Learned estimates of DFT results (not calculations):

| crystal | symmetry | theory | C44 [GPa] |
|---|---|---|---|
| Al4BaY | F-43m | ML-r2SCAN | 45 |